Estimated by a model fitted to DFT

NaRhO2(0001)/Na2HgO2(001) by ML-predicted r2SCAN+rVV10 => ideal work of separation 0.77 J/m^2
Pnma CsPbBr3(010) on Pnma SrZrO3(010) by ML-predicted r2SCAN+rVV10 => ideal work of separation 0.97 J/m^2
silver(III) oxide (010)/rhombohedral gallium oxide (01-12) by ML-predicted r2SCAN+rVV10 => ideal work of separation 1.77 J/m^2
I4/mmm Hf3Te2(001) on Fm-3m Al(110) by ML-predicted r2SCAN+rVV10 => ideal work of separation 0.45 J/m^2
Fd-3m SrPd2(111) on I4/mcm Ta5Si3(101) by ML-predicted r2SCAN+rVV10 => ideal work of separation 2.8 J/m^2
actinium dihydride (111)/La4Ti3O12(0001) by ML-predicted r2SCAN+rVV10 (remark: this method failed a lab check: work of separation) => ideal work of separation 0.79 J/m^2
tungsten mononitride (10-12)/strontium hydride chloride (001) by ML-predicted r2SCAN+rVV10 (remark: this method failed a lab check: work of separation) => ideal work of separation 0.63 J/m^2
YPd3(111)/cuprous oxide (111) by ML-predicted r2SCAN+rVV10 (remark: this method failed a lab check: work of separation) => ideal work of separation 2.76 J/m^2
PtCoO2(01-12)/nickel(110) by ML-predicted r2SCAN+rVV10 => ideal work of separation 2.81 J/m^2
Rh(001) on MgSiN2(100) (β-NaFeO2 structure) by ML-predicted r2SCAN+rVV10 (remark: this method failed its lab check) => ideal work of separation 2.89 J/m^2
C2/m Nb2Se(100) on P-3m1 SiTe2(0001) by ML-predicted r2SCAN+rVV10 => ideal work of separation 1.24 J/m^2
V3B4(112)/beryllium oxide (10-10) by ML-predicted r2SCAN+rVV10 (remark: this method failed a lab check: work of separation) => ideal work of separation 1.3 J/m^2